Se<sub>2</sub>H<sub>2</sub>F<sub>3</sub>KO<sub>4</sub>S in P2<sub>1</sub>/c, monoclinic was studied in ML-r²SCAN+rVV10, where its predicted band gap equals 5.0 eV.

Within ML-r²SCAN, crystalline HfTiN<sub>2</sub>/a-ZrO<sub>2</sub>, interfacial oxygen 2 nm⁻² (remark: a learned potential made the glass; this method failed a lab check) is found to have an effective work function of 3.9 eV.

Br in Cu at 800 K was studied in ML-r²SCAN, where its free energy of segregation to grain boundaries equals -1.1 eV.

amorphous Ti<sub>0.69</sub>Si<sub>0.31</sub>O<sub>2</sub> was studied in ML-r²SCAN+rVV10 (remark: a learned potential made the glass), where its formation energy equals -3.2 eV/atom.